Output of a DFT surrogate for real and hypothetical materials (not first-principles results).

HfZr6Fe [No. 63] by ML-r2SCAN -> L* 80.9
Ba3FeSbO7 [No. 107] by ML-r²SCAN+U and HSE06 -> refractive index 2.04
Sn3ScTe4 [No. 139] by ML-r²SCAN+rVV10 -> Pugh's ratio B/G 2.13
Mg5ZnCrB2N8 [No. 121] by ML-r2SCAN -> high-frequency edge of the phonon DOS 1183 1/cm
Cs2CoSeS [No. 44] by ML-r²SCAN+SOC -> r2SCAN gap with SOC 1.28 eV
AcAgCu2F8 [I-4] by ML-r2SCAN -> volume per atom 14.2 Å^3/atom
NbCr2Si6 [C222] by ML-r2SCAN -> cohesive energy (E_coh) 4.88 eV atom⁻¹
Zr3Ru2Zn [No. 123] by ML-r2SCAN -> ħω_p (max) 2.97 eV